compound & symmetry & case & method & remark & result \\
\hline
Sb2S3 (antimony trisulfide) & P-1, no. 2 & tellurium replacing antimony & ML-DD-RSH-CAM & further charges may be stable & transition level ε(1+/0) measured from the VBM 1.64 eV \\
MnGa2Os2WO12 & P21, no. 4 & temperature: 300 & ML-r2SCAN & - & r2SCAN-BTE orientationally averaged lattice thermal conductivity at room temperature in the isotopically pure limit 7.9 W/m·K \\